Estimates for ideal, clean interfaces

Task: estimate the ML-predicted r2SCAN+rVV10 result for β′-TaRu (101) deposited on rock-salt HoAs (100).
Answer: work of separation 2.43 J/m²

Q: What does ML-predicted r2SCAN+rVV10 give for P-6m2 NbN(10-10) on P4/mbm Hf3Ge2(100)?
A: The work of separation is 2.56 J/m².

Task: estimate the ML-predicted r2SCAN+rVV10 result for cubic PtP2 (110) deposited on cubic KBr (110).
Answer: work of separation 0.45 J/m²

Q: What does ML-predicted r2SCAN+rVV10 give for hexagonal Nb2AlC (0001) deposited on tetragonal Ti2N (210)?
A: The work of separation is 4.63 J/m².